Estimates, from a fitted model

Columns: ML-estimated thermal conductivity [W/(m K)]; ML-estimated Young's modulus [GPa]; ML-estimated bulk modulus [GPa]; ML-estimated hardness [GPa]; ML-estimated enthalpy of formation [eV/atom]
Ge2B2S5 | 2.89 41 24.3 2.5 -0.43
Mg2Ge0.69Si0.31 | 3.87 110 54 5.3 -0.33
Mg3 O6 Se1 Si2 | 3.93 120 97 6.7 -2.93
Ag2 S5 Sb2 Sn1 | 0.484 40 33.7 1.2 -0.31
Ti₁.₉₉Zr₀.₀₁TeSe₂O₁₀ | 1.21 74 46.4 3.7 -1.85
Ag2 I3 Rb1 | 0.164 14 11.3 0.39 -0.78
Mg0.96Ca0.04SiN2Yb0.02O0.03 | 14.6 260 176 16 -1.42
Co1 In1 Nb1 | 6.9 180 160 6.7 -0.15
Ni5FeAs3 | 7.2 140 154 3.6 -0.30
Cs3 Se4 V1 | 0.61 16 15.3 0.9 -1.22
Ba1 F3 Rb1 | 1.89 45 38.0 0.8 -3.64
AgPSe2 | 0.76 38 38.3 1.2 -0.14
monoclinic Ge1 S4 Sr2 [P2₁/c] | 1.24 47 39.3 2.2 -1.64
tetragonal K1 Li1 O1 [P4/nmm] | 3.19 52 40.3 1.8 -1.65
Al1 Ba1 Cl6 I5 | 0.465 13 12.0 0.9 -1.23
Br3 Li6 N5 Se2 | 1.45 28 20.2 0.9 -0.75
Fe1 Sb1 | 5.6 140 84 4.8 -0.08
CePt₅.₈₄₁Ni₀.₀₅₉ | 20.0 210 199 4.0 -0.57
Co3 Se7 Y1 | 1.98 120 80 4.8 -0.72
As₁.₈Bi₀.₂₃₀₄Ge₀.₀₀₉₆S₂.₉₆ | 0.98 32 19.3 0.64 -0.19
Ge₀.₈Sn₀.₂ | 7.9 90 70 5.1 0.02
As3 Cs1 O9 Pb3 | 0.90 46 34.5 2.4 -1.45
Co2 O12 Si3 Zr2 | 3.38 180 137 10 -2.94
F₄Lu₀.₄₃NaV₀.₅₇ | 1.96 71 58 3.9 -3.51